Predictions of a model fitted to DFT for materials that may not exist

We ran ML-r2SCAN+rVV10 on a neutral Na vacancy in NaNbOBr4 (space group C2) (Na-rich) and found that its defect formation enthalpy ΔHf is 4.69 eV.

We ran ML-DFT (r2SCAN) on the (100) surface of PaCo2Al (space group Fm-3m) and found that its γ_surf is 1.43 J/m².

We ran ML-hybrid DFT (HSE06) on Mn incorporated on the Nd sublattice (Mn_Nd) in NdLi2CsAs2 (space group P-3m1) (remark: further charges may be stable; 4f levels left out) and found that its ε(0/-) − Ev is 0.17 eV.

When amorphous Ge0.19Te0.27Se0.54 is calculated with ML-r2SCAN with HSE06's shift (remark: a learned potential made the glass; this method failed a lab check), the predicted optical gap E_opt from Tauc extrapolation is 1.19 eV.

When monolayer BiOCl on AuIn2(111) is calculated with ML-r2SCAN+rVV10 with HSE06 band edges (remark: this method failed a lab check), the Ec − EF at the interface is -0.29 eV.

We ran ML-DFT (r2SCAN) on amorphous Si0.41Ti0.32Ta0.16La0.11O2.025 (remark: a learned potential made the glass) and found that its predicted band gap Eg including band-tail states is 3.29 eV.

We ran ML-DFT (r2SCAN) on InPt4Pr (space group F-43m) and found that its shear modulus G is 52 GPa.

We ran ML-DFT (r2SCAN) on S in the Co matrix (T = 500 K) and found that its ΔG_seg (bulk → GB) is -1.08 eV.